Estimates, from a fitted model

# ML-estimated elastic constant c13 [gigapascals]; ML-estimated total thermal conductivity [W/(m K)]; ML-estimated atomic volume [Å³ per atom]; ML-estimated bulk modulus K [GPa]
Be$_{4}$CrTa = 70, 18, 10.2, 190
KLiO$_{4}$Se = 19.4, 1.6, 15.5, 28
YCo2B2C (space group I4/mmm) = 129, 26, 10.9, 190
Sn$_{3}$Zr = 57, 30, 23, 80
DyO$_{2}$ = 106, 5.2, 12.6, 180
AsGa$_{3}$S$_{7}$ = 18.5, 1.8, 23, 27
Dy$_{10}$Ga$_{3}$InIr = 40.8, 1.1, 26, 64
Co$_{2}$O$_{3}$ = 167, 17, 9.0, 240
O$_{10}$S$_{2}$Zr$_{3}$ = 60, 4.2, 12.8, 90
Ru$_{0.15}$Fe$_{0.85}$Ge = 69, 2.3, 13.4, 150
ClEuF = 40.3, 1.9, 19.5, 56
Mn$_{0.9702}$Co$_{0.0098}$Fe$_{0.01}$Ca$_{0.01}$CO$_{3}$ = 74, 4.2, 10.3, 110
La2Mg4Zn2V3N11 = 88, 3.6, 13.1, 120
KPdCl3 = 14.5, 1.3, 25, 19
ClCuF = 20.0, 2.2, 16.5, 28
AlTe = 12.7, 7.9, 29, 28
GaSe$_{14}$Tl$_{10}$V$_{3}$ = 20.2, 0.27, 28, 26